A fitted model's guesses for materials that may not exist

At the ML-DFT-r2SCAN level, tetragonal Hf2Ir3PtSi4 in #115 shows an elastic constant (C33) of 331 GPa.